Rough figures, taken from calculations and perturbed at random

hexagonal La2O3, Si substituting for La with one O atom in an interstitial position as its nearest neighbour
functional: approximate HSE06
binding energy of the -1 complex: 0.83 eV

wurtzite GaN, single Si atom replacing Ga adjacent to C on the Ga sublattice
functional: approximate HSE06
energy gain upon C_Ga(+1) + Si_Ga(+1) → C_Ga–Si_Ga(+2): 0.14 eV

zinc-blende GaAs in F-43m, Be on the Ga site paired with the Ga vacancy
functional: approximate HSE06
remark: Be_Ga–v_Ga(0) can rearrange into a lower defect; the host may rearrange around Be_Ga–v_Ga(0); Be_Ga–v_Ga can rearrange into a lower defect; v_Ga can rearrange into a lower defect
fixed-charge binding energy (q = 0): -0.07 eV

ZnTe, Co(i) in charge state +1, zinc-blende, unpaired electrons: 2
functional: approximate HSE06
remark: The search reached its limit of time before it had tried every likely hop, so a lower path is likelier than usual
kinetic barrier to long-range diffusion (in all three dimensions): 0.24 eV

silicon, B on Si's site next to interstitial C
functional: approximate HSE06
binding energy (positive if they attract) (B_Si(-1) + C_i(0) → B_Si–C_i(-1)): 0.96 eV

SnO2 in P42/mnm, Sr_Sn with a neighbouring V_Sn, q = -6, rutile
functional: approximate r2SCAN
remark: The guest and the vacancy have formal charges of one sign, so they may repel, and be kept together only by the definition
diffusion barrier (in all three dimensions): 2.46 eV

bixbyite Sc2O3, Mg on Sc's site next to Si on Sc's site
functional: approximate HSE06
+1/0 charge-state transition energy above the VBM: 0.46 eV

romarchite (SnO), In on the Sn site next to an In_Sn substitution
functional: approximate HSE06
energy released by the reaction In_Sn(-1) + In_Sn(-1) + 2 h⁺ → In_Sn–In_Sn(0): 0.86 eV

HfZrO4 in Pc, nearest-neighbour configuration of a single Ti atom replacing Hf and Al at a site normally held by Zr, an ordered alloy
functional: approximate HSE06
association energy for Al_Zr(0) + Ti_Hf(0) → Al_Zr–Ti_Hf(0): 0.34 eV

cubic GaP, Cd on Ga's site next to interstitial H
functional: approximate HSE06
(0/-2) level measured from the valence band maximum: 2.08 eV

anatase TiO2, Al on Ti's site
functional: approximate HSE06
0/-1 charge-state transition energy above the VBM: 0.2 eV

quartz (SiO2) in P3221, complex of an Al_Si substitution and substitutional C on the O sublattice
functional: approximate HSE06
remark: Al_Si–C_O(-1) is lower with its parts further apart; Al_Si–C_O(-3) has rearranged away from the named sites; Al_Si–C_O(-3) may not be converged
distance of the -1/-3 level below the conduction band: 1.73 eV

monoclinic HfO2, W_Hf-Y_Hf complex
functional: approximate HSE06
transition level above valence band (-1/-2): 5.78 eV

diamond-cubic Ge, Ga on Ge's site next to interstitial H
functional: approximate HSE06
pair binding energy for a Fermi level at mid-gap: 0.4 eV

α-Al2O3, nearest-neighbor pair of a vacancy on the O site and Y replacing an Al atom
functional: approximate HSE06
remark: a lower state of Y_Al–v_O(+3) may be missing
location of ε(+3/+2) above the valence band edge: 0.3 eV

cubic diamond (C), nearest-neighbour pair of one Sn atom in place of a host C atom and a single Si atom replacing C
functional: approximate HSE06
+1/0 thermodynamic level below the CBM: 4.01 eV